Machine-learning estimates, not calculations

Formula, Method, Remark, Work of separation [J/m2]
RuAl (110) on a bismite-structured Bi2O3 (−101) substrate, ML-r2SCAN+rVV10, this method failed a lab check: a work of adhesion's change between two substrates, 1.51
tetragonal Ba2OTe (001) grown on rhombohedral RbTmO2 (0001), ML-r2SCAN+rVV10, -, 0.27
antifluorite Ir2P (110) grown on hexagonal Mg (0001), ML-r2SCAN+rVV10, -, 3.09
trigonal Pd3P2S8 (0001) grown on fluorite CaF2 (111), ML-r2SCAN+rVV10, -, 0.12
hexagonal V2AlC (0001) grown on tetragonal Ta2Si (211), ML-r2SCAN+rVV10, -, 5.17
tetragonal SnO2 (110) grown on cubic NaBr (100), ML-r2SCAN+rVV10, -, 0.62
trigonal ZrTe2 (0001) grown on delafossite PtCoO2 (01-12), ML-r2SCAN+rVV10, -, 0.63
hexagonal Ta4AlC3 (0001) grown on delafossite PtCoO2 (0001), ML-r2SCAN+rVV10, -, 7.35
hexagonal Zr5Ge3 (10-10) grown on orthorhombic antiperovskite Sr3SiO (100), ML-r2SCAN+rVV10, this method failed a lab check: work of separation, 1.29
Fm-3m Ir2P(111) on Im-3m Fe(111), ML-r2SCAN+rVV10, -, 4.9
hexagonal Ru2B3 (10-12) grown on orthorhombic Ag2SeO4 (111), ML-r2SCAN+rVV10, this method failed a lab check: work of separation, 1.93
γ-AgI (110) grown on paraelectric BaAl2O4 (0001), ML-r2SCAN+rVV10, -, 0.52
orthorhombic CrB (010) grown on hexagonal LaGa2 (0001), ML-r2SCAN+rVV10, -, 3.43
Cmcm YGe(001) on Pm-3m LiTl(110), ML-r2SCAN+rVV10, -, 1.34
Cu (001) on a rock salt-structured SrO (001) substrate, ML-r2SCAN+rVV10, this method failed a lab check: a work of adhesion's change between two substrates, 0.98
cubic AuZn (100) grown on TaN (11-20) [P-62m], ML-r2SCAN+rVV10, -, 2.03
cubic CdSe (100) grown on rock-salt NiO (100), ML-r2SCAN+rVV10, -, 0.91
antifluorite Ir2P (110) grown on rhombohedral LaCuO3 (11-20), ML-r2SCAN+rVV10, -, 2.09
L12 CuAu3 (110) grown on orthorhombic V3B4 (110), ML-r2SCAN+rVV10, -, 3.12
cubic TaC (100) grown on cubic KZnF3 (110), ML-r2SCAN+rVV10, this method failed a lab check: work of separation, 0.82
trigonal CaCd2As2 (0001) grown on tetragonal Cu2WS4 (001), ML-r2SCAN+rVV10, -, 0.39
CoAl (110) on a B-type pentoxide-structured Nb2O5 (110) substrate, ML-r2SCAN+rVV10, this method failed a lab check: a work of adhesion's change between two substrates, 1.24
tetragonal TiAlN2 (110) [rock salt (100)] grown on orthorhombic InI (010), ML-r2SCAN+rVV10, this method failed a lab check: work of separation, 0.6
hexagonal Ru (0001) grown on fluorite-type NiSi2 (111), ML-r2SCAN+rVV10, -, 4.17